Machine-learning estimates, not calculations

Pmn21 TaIrTe4(001) on R-3m YOF(0001); surrogate r2SCAN+rVV10 (remark: this method failed a lab check: work of separation); ideal work of separation: 0.32 J/m^2
R-3c LaCuO3(01-12) on Cmcm LaRh(010); surrogate r2SCAN+rVV10; ideal work of separation: 4.98 J/m^2
Pm-3m TiIr3(100) on Cmcm InPO4(001); surrogate r2SCAN+rVV10 (remark: this method failed a lab check: work of separation); ideal work of separation: 2.47 J/m^2
Nb3Pt(110)/InSe(0001) [P6_3/mmc] junction; surrogate r2SCAN+rVV10 (remark: this method failed a lab check: work of separation); ideal work of separation: 2.2 J/m^2
ScRh3(100)/Co2MnGe(100) junction; surrogate r2SCAN+rVV10; ideal work of separation: 5.64 J/m^2
film of Co(0001) on ZnGa2O4(001) (spinel type); surrogate r2SCAN+rVV10 (remark: this method failed a lab check: a work of adhesion's change between two substrates); ideal work of separation: 1.41 J/m^2
Mo2N(001)/Pd(111) junction; surrogate r2SCAN+rVV10; ideal work of separation: 3.86 J/m^2
Bi2Ru2O7(110)/SrO2(001) junction; surrogate r2SCAN+rVV10 (remark: this method failed a lab check: work of separation); ideal work of separation: 1.55 J/m^2